Machine-learning estimates, not calculations

α-quartz SiO2, Te on O's site next to interstitial N by ML-HSE06 (remark: shallow levels aren't counted) => ε(+3/+2) referenced to the valence band edge 0.17 eV
monoclinic ZrO2, C on O's site next to interstitial O by ML-estimated HSE06 (remark: shallow levels aren't counted) => (+2/0) level measured from the valence band maximum 3.42 eV
silicon, complex of antimony on the silicon site and a chromium atom at an interstitial site by estimated HSE06 => complex binding energy for total charge +1 0.08 eV
crystalline InGaZnO4, with Ga and Zn ordered in rows, single Ag atom replacing Zn as a nearest neighbour of N on the O sublattice by estimated HSE06 => binding energy (positive if they attract) (Fermi level at the valence band's top) 1.11 eV